ML estimates for known or invented materials (not calculations)

ML-HSE06 + spin-orbit coupling run on Zn0.3125Hg0.6875S/InP heterostructure, (001) orientation, at the in-plane lattice constant of GaAs0.125Sb0.875 (remark: this method failed a lab check) finished: band offset CBM(InP) − CBM(Hg0.6875Zn0.3125S) = 0.64 eV
ML-HSE06 + spin-orbit coupling run on CdSe0.4375S0.5625/In0.3125Al0.375Ga0.3125As0.6875Sb0.3125 heterostructure, (110) orientation, at the in-plane lattice constant of InP (remark: this method failed a lab check) finished: band offset CBM(In0.3125Al0.375Ga0.3125As0.6875Sb0.3125) − CBM(CdS0.5625Se0.4375) = 0.62 eV
ML-r²SCAN+rVV10 run on monolayer GaS on VN(100) finished: energy per unit area to separate the interface into unrelaxed slabs = 0.49 J/m2
ML-r²SCAN, quasi-harmonic to first order run on MgPt3O6 (Cmmm, #65) finished: direction-averaged linear expansion coefficient α_L(300 K) computed with the r2SCAN functional = 5.8 ppm/K